Estimated by a model fitted to DFT

ML-r2SCAN+rVV10 predicts that ScB2(0001)/K2SiF6(111) (remark: this method failed a lab check: work of separation) has a W_sep of 0.29 J/m2.
ML-r2SCAN+rVV10 gives the Rh(111)/BN(110) (zinc blende structure) interface (remark: this method failed its lab check) a W_sep of 2.09 J/m2.
ML-r2SCAN+rVV10 gives Pm-3m ScPt(110) on P4/mmm PdHg(111) a W_sep of 2.7 J/m2.
ML-r2SCAN+rVV10 gives PrH2(110)/Cs2Se3(010) (remark: this method failed a lab check: work of separation) a W_sep of 0.88 J/m2.
ML-r2SCAN+rVV10 predicts that F-43m VFeSb(100) on Pm-3m CsAu(110) has a W_sep of 1.17 J/m2.
ML-r2SCAN+rVV10 gives Ac(111)/Ti6O(0001) a W_sep of 2.66 J/m2.
ML-r2SCAN+rVV10 predicts that TlBiS2(0001)/CaAgAs(10-10) has a W_sep of 1.06 J/m2.
ML-r2SCAN+rVV10 gives hexagonal GaN(10-10)/KI(100) a W_sep of 0.69 J/m2.
ML-r2SCAN+rVV10 gives Pm-3m BaSnO3(100) on P-3m1 Ba3MgNb2O9(01-11) a W_sep of 2.88 J/m2.
ML-r2SCAN+rVV10 predicts that Sr(001) on BaO(001) (rock salt structure) (remark: this method failed a lab check: a work of adhesion's change between two substrates) has a W_sep of 0.57 J/m2.
ML-r2SCAN+rVV10 gives Ru2Si(010)/Li(110) a W_sep of 2.39 J/m2.
ML-r2SCAN+rVV10 predicts that SrNbO3(100)/Co2MnSi(110) has a W_sep of 2.59 J/m2.
ML-r2SCAN+rVV10 gives V3S(100)/Ta(100) a W_sep of 4.72 J/m2.
ML-r2SCAN+rVV10 predicts that Pt(100)/InBO3(10-11) (remark: this method failed a lab check: work of separation) has a W_sep of 1.2 J/m2.
ML-r2SCAN+rVV10 predicts that LuNiSb(110)/GdScO3(100) has a W_sep of 1.37 J/m2.
ML-r2SCAN+rVV10 gives AgInS2(110)/BaSrTi2O6(100) [perovskite (110)] a W_sep of 0.79 J/m2.